formula, space group, theory, estimated bandgap energy [eV]
triclinic C16H11F3O, P-1, ML-hybrid DFT (HSE06), 3.62
InGa3O6, P-1, ML-evGW0, 4.71
monoclinic Sr4Ta3VO12, C2/m, ML-hybrid DFT (HSE06), 0.00
rhombohedral potassium gallium sulfate, R32, ML-hybrid DFT (HSE06), 6.75